Formula; Theory; Remark; Valence offset (film less substrate) [eV]
R-3m KHoS2(10-14) on R3c BiAlO3(11-20); ML-r2SCAN+rVV10 with HSE06 band edges; 4f levels left out; 1.51
indium phosphide (110) (F-43m) covered by calcium cyanamide (01-12) (R-3m); ML-r2SCAN+rVV10 with HSE06 band edges; -; -1.32
PZT 50/50 (110) (I4mm) [perovskite (100)] covered by Ba3In2O6(001) (I4/mmm); ML-r2SCAN+rVV10 with HSE06 band edges; -; -0.37
samarium oxide (01-11) (P-3m1) covered by GST124(0001) (R-3m); ML-r2SCAN+rVV10 with HSE06 band edges; 4f levels left out; 1.85
gadolinium tantalate (001) (P2/c) covered by copper indium sulfide (110) (I-42d); ML-r2SCAN+rVV10 with HSE06 band edges; 4f levels left out; 3.06
Fm-3m LuN(100) on P21/m Zn3Mo2O9(10-2); ML-r2SCAN+rVV10 with HSE06 band edges; -; 2.78
zinc aluminate (110) (Fd-3m) covered by TiPtGe(110) (F-43m); ML-r2SCAN+rVV10 with HSE06 band edges; -; 3.24
P63/mmc MgMoN2(0001) on C2/m Y2Si2O7(110); ML-r2SCAN+rVV10 with HSE06 band edges; -; 5.24
P4mm BaTiO3(110) on I-4 ZnAl2Se4(001), fit 2; ML-r2SCAN+rVV10 with HSE06 band edges; -; -2.26
Fd-3m C(110) on Ima2 Ca2Al2O5(010); ML-r2SCAN+rVV10 with HSE06 band edges; -; 1.44
alumina(01-12) (R-3c) covered by iron borate (10-11) (R-3c), lattice match 2; ML-r2SCAN+rVV10 with HSE06 band edges; -; 0.42
P42/mnm SnO2(100) on R-3m KLaO2(10-14); ML-r2SCAN+rVV10 with HSE06 band edges; -; -2.47